Crystal; Symmetry; Theory; Predicted band-gap energy [eV]
SrSiB₂O₆; P-1; ML-hybrid DFT (HSE06); 7.38
CsLiTeS; P3m1; ML-hybrid DFT (HSE06); 1.49
Mg2Sc2Sb2TeS; C222; ML-hybrid DFT (HSE06); 0.48
Sn4O(PO4)2; I-42m; ML-hybrid DFT (HSE06); 3.74
Ca₃Te₂Cl₂; R-3m; ML-hybrid DFT (HSE06); 2.99
Cd₂Si₃O₈; P4₃32; ML-hybrid DFT (HSE06); 4.80
AmZnFrO₃; Cmcm; ML-hybrid DFT (HSE06); 2.26
NaTiVTe4; P1; ML-hybrid DFT (HSE06); 0.13
Au₃Pd₄Ca; Pmma; ML-hybrid DFT (HSE06); 0.00
Ni₂SbTe₂; P4/mmm; ML-hybrid DFT (HSE06); 0.00
UCeRb₂N₄; P2/m; ML-hybrid DFT (HSE06); 2.29
LuCaGeO2(BO3); Pbam; ML-hybrid DFT (HSE06); 4.17
GaCuSiSnAsP₃; P1; ML-GW (G0W0@r²SCAN); 1.20
Hf₂PS₂; P-3m1; ML-hybrid DFT (HSE06); 0.00
MoTa₂Sc₁₂SeO₂₈; P2; ML-hybrid DFT (HSE06); 3.00
Pd₃Fe₄Al₂O₁₂; I-42d; ML-hybrid DFT (HSE06); 2.12
VScLiCl₆; P-31c; ML-hybrid DFT (HSE06); 3.32
SiO₇N₂; Fmmm; ML-hybrid DFT (HSE06); 4.44
PaKCl₆; C2/m; ML-hybrid DFT (HSE06); 4.16
MgLi₄P₁₄; P-1; ML-hybrid DFT (HSE06); 2.23
Ag2ZnSnTeS3; Cm; ML-G0W0 with spin-orbit coupling; 0.86
Tl₂ZrO₄; Cmcm; ML-hybrid DFT (HSE06); 1.54
Cr₂RhTe₆; P-31m; ML-hybrid DFT (HSE06); 0.00
CaVSiO4F; C2/c; ML-hybrid DFT (HSE06); 3.03